# Machine-learning estimates for possibly hypothetical materials (not first-principles results)

| crystal | symmetry | case | theory | remark | ionization potential (IP) [eV] |
|---|---|---|---|---|---|
| Nb2O5 | C2/c, no. 15 | (110) surface plane | ML-DFT-r2SCAN | - | 7.39 |
| LaIn3O6 | P-3m1 | (01-14) surface | ML-DFT-r2SCAN | - | 5.74 |
| Li4TiS4 | P4/nmm, no. 129 | (110) surface plane | ML-DFT-r2SCAN | - | 5.72 |
| Na5TiAlSnSe3O4 | P1, no. 1 | (1-10) surface plane | ML-r2SCAN+rVV10 | - | 4.28 |
| KRb7Be4H16 | Pm, no. 6 | (001) surface plane | ML-DFT-r2SCAN | - | 4.40 |
| ZrO2 | Pbca, no. 61 | (211) surface plane | ML-DFT-r2SCAN | - | 6.89 |
| TiNd2MgO6 | P-1, no. 2 | (1-10) surface plane | ML-DFT-r2SCAN | 4f levels left out | 6.10 |
| Mg2SnAs2 | P-3m1, no. 164 | (0001) surface plane | ML-DFT-r2SCAN | - | 3.88 |
| Ba2Sc2O5 | Cmce | (100) surface | ML-DFT-r2SCAN | - | 3.88 |
| H5P3O10 | P-1 | (01-1) surface | ML-r2SCAN+rVV10 | - | 8.39 |
| ordered MgSe0.5S0.5 | Pbam, no. 55 | (031) surface plane | ML-r2SCAN+rVV10 | - | 5.90 |
| Ra7Br2F12 | Ama2, no. 40 | (211) surface plane | ML-DFT-r2SCAN | - | 5.75 |
| C32H24N2O2 | P-1, no. 2 | (-111) surface plane | ML-r2SCAN+rVV10 | - | 5.18 |
| BeIn2GeP4 | I-42m, no. 121 | (102) surface plane | ML-DFT-r2SCAN | - | 5.48 |
| RbCuPS4 | I4/mcm, no. 140 | (411) surface plane | ML-r2SCAN+rVV10 | - | 5.13 |
| Be5BO5N | P3m1, no. 156 | (11-20) surface plane | ML-DFT-r2SCAN | - | 6.03 |
| AgSiTe2 | P2_1/c, no. 14 | (100) surface plane | ML-r2SCAN+rVV10 | - | 5.06 |
| Ga4SnSb2Te | I-42m, no. 121 | (102) surface plane | ML-r2SCAN+rVV10 | - | 4.73 |
| Li4US5 | I4/m, no. 87 | (110) surface plane | ML-r2SCAN+rVV10 | - | 5.79 |
| AlNiF5 | R3m, no. 160 | (0001) surface plane | ML-r2SCAN+U+rVV10 | - | 9.10 |
| MnTe | Fm-3m | (100) surface | ML-DFT-r2SCAN | - | 4.56 |
| Ba2Ca(BO3)2 | C2/m | (001) surface | ML-DFT-r2SCAN | - | 4.02 |
| Ga2AlAs3 | I-4m2, no. 119 | (116) surface plane | ML-r2SCAN+rVV10 | - | 5.37 |
| Zn8B12O25 | Cm, no. 8 | (20-1) surface plane | ML-DFT-r2SCAN | - | 6.37 |